compound & theory & unrelaxed work of separation W_sep [J/m²] \\
\hline
monolayer GaTe on Ni(111) & ML-r2SCAN+rVV10 & 1.14 \\
Rh(100)/monolayer SnO & ML-r2SCAN+rVV10 & 2.68 \\